* Gd2Y5Lu3N10 in No. 38: ML-DFT (r2SCAN) shear modulus 118 GPa
* Mn6In7SbO24 in No. 59: ML-hybrid DFT (HSE06) predicted band gap 1.62 eV